Output of a DFT surrogate for possibly hypothetical materials (not first-principles results)

1. Cd2VN3 [C2/m], N vacancy: ML-HSE06 (remark: further charges may be stable) transition level above valence band (+1/0) 1.53 eV
2. cubic Zn3BeSe4 [P-43m], Al-on-Zn substitution (Al_Zn): ML-HSE06 (remark: further charges may be stable) transition level above valence band (+1/0) 2.97 eV
3. Si(SeO3)2 [Pa-3], Cl on O's site: ML-r2SCAN with HSE06 band edges (remark: further charges may be stable) transition level above valence band (+1/0) 3.03 eV
4. Y3InSiO7 [C2/c], interstitial Y: ML-r2SCAN with HSE06 band edges (remark: further charges may be stable) transition level above valence band (+1/0) 2.33 eV
5. HgW2Se2S2 [P63/mmc], Hg on W's site: ML-HSE06 (remark: further charges may be stable) transition level above valence band (+1/0) 0.24 eV
6. monoclinic Ga4GeO8 [C2/m], Mg-on-O substitution (Mg_O): ML-r2SCAN with HSE06 band edges (remark: further charges may be stable) transition level above valence band (+1/0) 3.61 eV
7. Cd3SeS2 [Cmc21], Fe on Cd's site: ML-HSE06 (remark: further charges may be stable) transition level above valence band (+1/0) 0.67 eV
8. orthorhombic Ca3SiO [Pnma], H-on-O substitution (H_O): ML-HSE06 (remark: further charges may be stable) transition level above valence band (+1/0) 0.21 eV
9. Na2W2O7 [Cmce], W vacancy: ML-r2SCAN with HSE06 band edges (remark: further charges may be stable) transition level above valence band (+1/0) 1.77 eV
10. CdZnS2 [P-4m2], interstitial H: ML-DD-RSH-CAM (remark: further charges may be stable) transition level above valence band (+1/0) 2.78 eV
11. tetragonal CaMoS4 [I4_1/a], Ca vacancy defect (Vac_Ca): ML-r2SCAN with HSE06 band edges (remark: further charges may be stable) transition level above valence band (+1/0) 0.50 eV
12. monoclinic Al4InGaSb6 [Cc], Sb-on-In antisite defect (Sb_In): ML-r2SCAN+rVV10 with HSE06 band edges (remark: further charges may be stable) transition level above valence band (+1/0) 0.76 eV